compound, space group, method, result
Ca2PdAuGe2 (calcium palladium gold germanide), No. 187, ML-r2SCAN, Drude plasma energy ħΩ_p 4.94 eV
LaZnAlGe2, P3m1, ML-r2SCAN, Drude plasma energy ħΩ_p 1.55 eV
Mg3AlZrTi3C8, No. 166, "ML-r²SCAN, from the Fermi surface", average plasma frequency ωp 3.36 eV
Eu2In2Sb3 (europium indium antimonide), No. 71, ML-r²SCAN+rVV10, Drude plasma energy ħΩ_p 1.95 eV
Sc8Ge5As, No. 82, ML-r2SCAN, Drude plasma energy ħΩ_p 1.50 eV
Mg4RhPd2Ag intermetallic, No. 166, ML-r2SCAN, Drude plasma energy ħΩ_p 6.06 eV
La3Pd3Mn intermetallic, No. 12, ML-r2SCAN, Drude plasma energy ħΩ_p 2.16 eV
CeCu4Al8 intermetallic, No. 139, ML-r2SCAN, Drude plasma energy ħΩ_p 3.65 eV
LaSnPdIn2 intermetallic, No. 129, ML-r2SCAN, Drude plasma energy ħΩ_p 3.88 eV
BaAg3Zn2, Cmcm, "ML-r²SCAN, from the Fermi surface", average plasma frequency ωp 3.71 eV
Mg2Pd3Ag intermetallic, No. 164, ML-r2SCAN, Drude plasma energy ħΩ_p 6.08 eV
MoRh2Cu intermetallic, No. 26, ML-r2SCAN, Drude plasma energy ħΩ_p 4.25 eV
TiNiMoRh intermetallic, No. 216, ML-r2SCAN, Drude plasma energy ħΩ_p 4.06 eV
Y4IrPd3 intermetallic, No. 25, ML-r2SCAN, Drude plasma energy ħΩ_p 4.03 eV
La3Si2Al2, No. 57, ML-r2SCAN, Drude plasma energy ħΩ_p 1.73 eV
SrPd2As (strontium palladium arsenide), No. 62, ML-r2SCAN, Drude plasma energy ħΩ_p 2.19 eV
Y3Pd3Co intermetallic, No. 63, ML-r2SCAN, Drude plasma energy ħΩ_p 2.41 eV
Ti4VZr4 intermetallic, No. 87, "ML-r²SCAN, from the Fermi surface", average plasma frequency ωp 2.83 eV
Rh2RuSb, I4/mmm, ML-r2SCAN, Drude plasma energy ħΩ_p 4.98 eV
Zr2Rh2Cu2InAl, P-4m2, ML-r2SCAN, Drude plasma energy ħΩ_p 3.81 eV
Sc16Fe4NiPt intermetallic, No. 38, ML-r2SCAN, Drude plasma energy ħΩ_p 1.33 eV
U2GaAl3, R-3m, ML-r2SCAN, plasma energy ħω_p (r2SCAN) 2.55 eV
Hf3CuPd2Al3 intermetallic, No. 189, ML-r2SCAN, Drude plasma energy ħΩ_p 3.05 eV
Tb18Si3As5Se17, No. 11, ML-r2SCAN, Drude plasma energy ħΩ_p 1.94 eV
Y5Rh4Pt, P4/mmm, ML-r2SCAN, Drude plasma energy ħΩ_p 4.43 eV
Zr3Se2RhZn3, No. 189, ML-r2SCAN, Drude plasma energy ħΩ_p 2.85 eV
Fe6Co9Sn5C5 (iron cobalt tin carbide), No. 123, ML-r2SCAN, Drude plasma energy ħΩ_p 2.07 eV
ScHf2TaC4 (scandium hafnium tantalum carbide), No. 121, ML-r2SCAN, Drude plasma energy ħΩ_p 2.87 eV
SrIn3W8 intermetallic, No. 156, ML-r2SCAN, Drude plasma energy ħΩ_p 3.42 eV
Ru2CuSi (ruthenium copper silicide), No. 225, ML-r2SCAN, Drude plasma energy ħΩ_p 6.69 eV
Ca8Cu3Ni3Au2 intermetallic, No. 25, ML-r2SCAN, Drude plasma energy ħΩ_p 3.33 eV
HfY3Al2P2 (hafnium yttrium aluminum phosphide), No. 156, ML-r2SCAN, Drude plasma energy ħΩ_p 2.90 eV